At the ML-r²SCAN level, crystalline Ta3TiN4 on amorphous ZrO2 with 2 O/nm² between them (remark: a learned potential made the glass; this method failed a lab check) shows an effective work function of 3.96 eV.
According to ML-r²SCAN, Al₂O₃ with an InZr overlayer, interfacial oxygen 4.5 nm⁻² (remark: a learned potential made the glass; this method failed a lab check) has an effective work function of 4.14 eV.